1. amorphous Si<sub>0.89</sub>Ga<sub>0.11</sub>O<sub>1.076</sub>N<sub>0.579</sub>: ML-r2SCAN with HSE06's shift (remark: a learned potential made the glass; this method failed a lab check) estimated Tauc gap 4.99 eV
2. amorphous (TeO<sub>2</sub>)<sub>0.7</sub>(HfO<sub>2</sub>)<sub>0.17</sub>(ZrO<sub>2</sub>)<sub>0.13</sub>: ML-r2SCAN with HSE06's shift (remark: a learned potential made the glass; this method failed a lab check) estimated Tauc gap 3.71 eV
3. amorphous (SiO<sub>2</sub>)<sub>0.571</sub>(CaO)<sub>0.33</sub>(B<sub>2</sub>O<sub>3</sub>)<sub>0.099</sub>: ML-r2SCAN with HSE06's shift (remark: a learned potential made the glass; this method failed a lab check) estimated Tauc gap 6.73 eV
4. amorphous Ag<sub>20</sub>As<sub>30</sub>Se<sub>50</sub> (at.%): ML-r2SCAN with HSE06's shift (remark: a learned potential made the glass; this method failed a lab check) estimated Tauc gap 0.98 eV
5. amorphous (HfO<sub>2</sub>)<sub>0.535</sub>(TiO<sub>2</sub>)<sub>0.396</sub>(Ta<sub>2</sub>O<sub>5</sub>)<sub>0.07</sub>: ML-r2SCAN with HSE06's shift (remark: a learned potential made the glass; this method failed a lab check) estimated Tauc gap 4.27 eV
6. amorphous Al53Si47 oxynitride with 65% N: ML-r2SCAN with HSE06's shift (remark: a learned potential made the glass; this method failed a lab check) estimated Tauc gap 4.69 eV
7. amorphous Sn<sub>17</sub>Ge<sub>6</sub>Se<sub>52</sub>S<sub>25</sub>: ML-r2SCAN with HSE06's shift (remark: a learned potential made the glass; this method failed a lab check) estimated Tauc gap 1.44 eV
8. amorphous Ta43Zr35Hf22 oxide: ML-r2SCAN with HSE06's shift (remark: a learned potential made the glass; this method failed a lab check) estimated Tauc gap 4.82 eV
9. amorphous Ge<sub>8</sub>Si<sub>16</sub>Te<sub>47</sub>S<sub>29</sub>: ML-r2SCAN with HSE06's shift (remark: a learned potential made the glass; this method failed a lab check) estimated Tauc gap 0.83 eV
10. amorphous Si<sub>0.49</sub>Al<sub>0.39</sub>Nb<sub>0.12</sub>O<sub>1.2</sub>N<sub>0.444</sub>: ML-r2SCAN with HSE06's shift (remark: a learned potential made the glass; this method failed a lab check) estimated Tauc gap 3.91 eV
11. amorphous Si47Ga37B16 oxide: ML-r2SCAN with HSE06's shift (remark: a learned potential made the glass; this method failed a lab check) estimated Tauc gap 4.96 eV
12. amorphous Ge<sub>9</sub>As<sub>4</sub>Te<sub>12</sub>S<sub>75</sub>: ML-r2SCAN with HSE06's shift (remark: a learned potential made the glass; this method failed a lab check) estimated Tauc gap 1.66 eV
13. amorphous (Ga<sub>2</sub>O<sub>3</sub>)<sub>0.5</sub>(Ta<sub>2</sub>O<sub>5</sub>)<sub>0.46</sub>(Bi<sub>2</sub>O<sub>3</sub>)<sub>0.04</sub>: ML-r2SCAN with HSE06's shift (remark: a learned potential made the glass; this method failed a lab check) estimated Tauc gap 4.74 eV
14. amorphous In<sub>13</sub>Ge<sub>58</sub>Si<sub>29</sub>: ML-r2SCAN with HSE06's shift (remark: a learned potential made the glass; this method failed a lab check) estimated Tauc gap 0.60 eV
15. amorphous Si<sub>0.72</sub>Y<sub>0.2</sub>La<sub>0.08</sub>O<sub>1.09</sub>N<sub>0.513</sub>: ML-r2SCAN with HSE06's shift (remark: a learned potential made the glass; this method failed a lab check) estimated Tauc gap 5.01 eV
16. amorphous In78Cr13Bi9 oxide: ML-r2SCAN with HSE06's shift (remark: a learned potential made the glass; this method failed a lab check) estimated Tauc gap 2.78 eV
17. amorphous Sb24Si26S50: ML-r2SCAN with HSE06's shift (remark: a learned potential made the glass; this method failed a lab check) estimated Tauc gap 1.38 eV
18. amorphous (SiO<sub>2</sub>)<sub>0.765</sub>(Al<sub>2</sub>O<sub>3</sub>)<sub>0.142</sub>(Li<sub>2</sub>O)<sub>0.093</sub>: ML-r2SCAN with HSE06's shift (remark: a learned potential made the glass; this method failed a lab check) estimated Tauc gap 6.79 eV
19. amorphous Na62K26Mg12 oxide: ML-r2SCAN with HSE06's shift (remark: a learned potential made the glass; this method failed a lab check) estimated Tauc gap 2.88 eV
20. amorphous (ZrO<sub>2</sub>)<sub>0.58</sub>(SiO<sub>2</sub>)<sub>0.38</sub>(HfO<sub>2</sub>)<sub>0.04</sub>: ML-r2SCAN with HSE06's shift (remark: a learned potential made the glass; this method failed a lab check) estimated Tauc gap 5.42 eV
21. amorphous Si80Al17Ca3 oxide: ML-r2SCAN with HSE06's shift (remark: a learned potential made the glass; this method failed a lab check) estimated Tauc gap 7.09 eV
22. amorphous (SiO<sub>2</sub>)<sub>0.87</sub>(SrO)<sub>0.13</sub>: ML-r2SCAN with HSE06's shift (remark: a learned potential made the glass; this method failed a lab check) estimated Tauc gap 6.85 eV
23. amorphous Ge34Ca21Se45: ML-r2SCAN with HSE06's shift (remark: a learned potential made the glass; this method failed a lab check) estimated Tauc gap 1.44 eV
24. amorphous Sb13Ge12Te75: ML-r2SCAN with HSE06's shift (remark: a learned potential made the glass; this method failed a lab check) estimated Tauc gap 0.54 eV